compound	functional	remark	result
PbHfO3/BiGaO3 on NaTaO3(001)	an ML model of a dielectric-dependent hybrid+SOC	this method failed a lab check	conduction band offset E_c(BiGaO₃) − E_c(PbHfO₃) 0.28 eV
β-Al₁.₅In₀.₂₅Ga₀.₂₅O₃–β-(Al₀.₃₇₅Ga₀.₆₂₅)₂O₃ heterointerface on a (010) β-Al₀.₇₅In₀.₂₅GaO₃ substrate	an ML model of a dielectric-dependent hybrid+SOC	this method failed a lab check	conduction band offset E_c(β-Al₀.₇₅Ga₁.₂₅O₃) − E_c(β-Al₁.₅In₀.₂₅Ga₀.₂₅O₃) -0.19 eV
β-(Al₀.₁₂₅Ga₀.₈₇₅)₂O₃–β-Ga₂O₃ heterointerface on a (2̄01) β-Al₀.₇₅In₀.₅Ga₀.₇₅O₃ substrate	an ML model of a dielectric-dependent hybrid+SOC	this method failed a lab check	conduction band offset E_c(β-Ga₂O₃) − E_c(β-Al₀.₂₅Ga₁.₇₅O₃) -0.16 eV
Ca0.5Pb0.5SnO3/PbTiO3 on Ba0.5Ca0.5HfO3(001)	an ML model of a dielectric-dependent hybrid+SOC	this method failed a lab check	conduction band offset E_c(PbTiO₃) − E_c(Ca₀.₅Pb₀.₅SnO₃) -0.43 eV
β-Al1.5In0.5O3/β-Ga2O3 on β-Al0.5Ga1.5O3(001)	an ML model of a dielectric-dependent hybrid+SOC	this method failed a lab check	conduction band offset E_c(β-Ga₂O₃) − E_c(β-Al₁.₅In₀.₅O₃) -0.77 eV
BaZrSe₃–CaSnO₃ heterointerface on a (001) La₀.₅Bi₀.₅InO₃ substrate	an ML model of a dielectric-dependent hybrid+SOC	this method failed a lab check	conduction band offset E_c(CaSnO₃) − E_c(BaZrSe₃) 0.21 eV
β-(Al₀.₆₂₅Ga₀.₃₇₅)₂O₃–β-Al₀.₅In₀.₂₅Ga₁.₂₅O₃ heterointerface on a (010) β-Al₀.₇₅In₀.₂₅GaO₃ substrate	an ML model of a dielectric-dependent hybrid+SOC	this method failed a lab check	conduction band offset E_c(β-Al₀.₅In₀.₂₅Ga₁.₂₅O₃) − E_c(β-Al₁.₂₅Ga₀.₇₅O₃) -1.07 eV
β-(Al₀.₃₇₅Ga₀.₆₂₅)₂O₃–β-(Al₀.₆₂₅Ga₀.₃₇₅)₂O₃ heterointerface on a (001) β-AlIn₀.₂₅Ga₀.₇₅O₃ substrate	an ML model of a dielectric-dependent hybrid+SOC	this method failed a lab check	conduction band offset E_c(β-Al₁.₂₅Ga₀.₇₅O₃) − E_c(β-Al₀.₇₅Ga₁.₂₅O₃) 0.48 eV
K₀.₅Na₀.₅TaO₃–AgNbO₃ heterointerface on a (001) CaSnO₃ substrate	an ML model of a dielectric-dependent hybrid+SOC	this method failed a lab check	conduction band offset E_c(AgNbO₃) − E_c(K₀.₅Na₀.₅TaO₃) -0.76 eV
β-Al1.5In0.5O3/β-Ga2O3 on β-Al0.25Ga1.75O3(−201)	an ML model of a dielectric-dependent hybrid+SOC	this method failed a lab check	conduction band offset E_c(β-Ga₂O₃) − E_c(β-Al₁.₅In₀.₅O₃) -0.98 eV
SrSnO₃–KTa₀.₂₅Nb₀.₇₅O₃ heterointerface on a (001) LaGaO₃ substrate	an ML model of a dielectric-dependent hybrid+SOC	this method failed a lab check	conduction band offset E_c(KTa₀.₂₅Nb₀.₇₅O₃) − E_c(SrSnO₃) -1.12 eV
PbZr₀.₇₅Ge₀.₂₅O₃–CaSnO₃ heterointerface on a (001) SrZrO₃ substrate	an ML model of a dielectric-dependent hybrid+SOC	this method failed a lab check	conduction band offset E_c(CaSnO₃) − E_c(PbZr₀.₇₅Ge₀.₂₅O₃) -0.41 eV
β-(Al₀.₇₅Ga₀.₂₅)₂O₃–β-(In₀.₁₂₅Ga₀.₈₇₅)₂O₃ heterointerface on a (2̄01) β-AlLuO₃ substrate	an ML model of a dielectric-dependent hybrid+SOC	this method failed a lab check	conduction band offset E_c(β-In₀.₂₅Ga₁.₇₅O₃) − E_c(β-Al₁.₅Ga₀.₅O₃) -1.43 eV
CaZr₀.₅Sn₀.₅O₃–SrZrO₃ heterointerface on a (001) GdScO₃ substrate	an ML model of a dielectric-dependent hybrid+SOC	this method failed a lab check	conduction band offset E_c(SrZrO₃) − E_c(CaZr₀.₅Sn₀.₅O₃) -0.64 eV
SrSn₀.₂₅Ti₀.₇₅O₃–PbZr₀.₂₅Ge₀.₇₅O₃ heterointerface on a (001) LaAl₀.₅Ga₀.₅O₃ substrate	an ML model of a dielectric-dependent hybrid+SOC	this method failed a lab check	conduction band offset E_c(PbZr₀.₂₅Ge₀.₇₅O₃) − E_c(SrSn₀.₂₅Ti₀.₇₅O₃) 0.33 eV
La₀.₅Bi₀.₅GaO₃–NaTa₀.₅Sb₀.₅O₃ heterointerface on a (001) LaInO₃ substrate	an ML model of a dielectric-dependent hybrid+SOC	this method failed a lab check	conduction band offset E_c(NaTa₀.₅Sb₀.₅O₃) − E_c(La₀.₅Bi₀.₅GaO₃) -0.26 eV
β-Al₀.₂₅In₀.₂₅Ga₁.₅O₃–β-(In₀.₁₂₅Ga₀.₈₇₅)₂O₃ heterointerface on a (001) β-In₀.₂₅Ga₁.₇₅O₃ substrate	an ML model of a dielectric-dependent hybrid+SOC	this method failed a lab check	conduction band offset E_c(β-In₀.₂₅Ga₁.₇₅O₃) − E_c(β-Al₀.₂₅In₀.₂₅Ga₁.₅O₃) -0.16 eV
PbHf0.75Ge0.25O3/SrHfO3 on LaInO3(001)	an ML model of a dielectric-dependent hybrid+SOC	this method failed a lab check	conduction band offset E_c(SrHfO₃) − E_c(PbHf₀.₇₅Ge₀.₂₅O₃) 1.88 eV
Ba0.5Sr0.5TiO3/La0.5Bi0.5Al0.25Sc0.75O3 on SrTiO3(001)	an ML model of a dielectric-dependent hybrid+SOC	this method failed a lab check	conduction band offset E_c(La₀.₅Bi₀.₅Al₀.₂₅Sc₀.₇₅O₃) − E_c(Ba₀.₅Sr₀.₅TiO₃) 1.06 eV
Sr0.5Pb0.5HfO3/KNbO3 on PbHf0.75Ti0.25O3(001)	an ML model of a dielectric-dependent hybrid+SOC	this method failed a lab check	conduction band offset E_c(KNbO₃) − E_c(Sr₀.₅Pb₀.₅HfO₃) -2.10 eV
La₀.₅Bi₀.₅AlO₃–NaSbO₃ heterointerface on a (001) PbGeO₃ substrate	an ML model of a dielectric-dependent hybrid+SOC	this method failed a lab check	conduction band offset E_c(NaSbO₃) − E_c(La₀.₅Bi₀.₅AlO₃) -1.66 eV
K₀.₅Ag₀.₅NbO₃–SrHfO₃ heterointerface on a (001) Ba₀.₅Pb₀.₅SnO₃ substrate	an ML model of a dielectric-dependent hybrid+SOC	this method failed a lab check	conduction band offset E_c(SrHfO₃) − E_c(K₀.₅Ag₀.₅NbO₃) 2.94 eV
Ba0.5Ca0.5Hf0.25Sn0.75O3/Ba0.5Ca0.5SnO3 on LaScO3(001)	an ML model of a dielectric-dependent hybrid+SOC	this method failed a lab check	conduction band offset E_c(Ba₀.₅Ca₀.₅SnO₃) − E_c(Ba₀.₅Ca₀.₅Hf₀.₂₅Sn₀.₇₅O₃) -1.12 eV
β-Al1.25Ga0.75O3/β-Al1.25In0.25Ga0.5O3 on β-Ga2O3(−201)	an ML model of a dielectric-dependent hybrid+SOC	this method failed a lab check	conduction band offset E_c(β-Al₁.₂₅In₀.₂₅Ga₀.₅O₃) − E_c(β-Al₁.₂₅Ga₀.₇₅O₃) -0.24 eV